{"formula": "LuYAl₂O₆", "sg": "Imm2, no. 44", "xc": "ML-DFT (r2SCAN)", "bulk modulus [GPa]": 209}
{"formula": "AsPTe", "sg": "Pca21", "xc": "ML-DFT (r2SCAN)", "bulk modulus [GPa]": 19.3}